| crystal | space group | theory | result |
|---|---|---|---|
| Pt<sub>2</sub>Sn<sub>3</sub> | Pnma, no. 62 | ML-DFT (r2SCAN) | cohesive energy 4.70 eV/atom |
| K<sub>2</sub>Sr<sub>2</sub>NpO<sub>6</sub> | C2/c, no. 15 | ML-DFT (r2SCAN) | distance to the next conduction band of its spin 0.02 eV |
| YIrGe2 | Cmcm | ML-DFT (r2SCAN) | Debye temperature of the mean phonon frequency 281 K |
| Y2MgAu9 | P4/mmm | ML-DFT (r2SCAN) | interband ε2 (0.75 eV) 50.8 |